Machine-learning estimates, not calculations

At the ML-predicted r²SCAN+rVV10 level, Ru(0001) on B-ended MgB2(10−14) (aluminium diboride structure) (remark: this method has passed no lab check, and failed one on pairs that react) shows a work of separation of 3.7 J/m².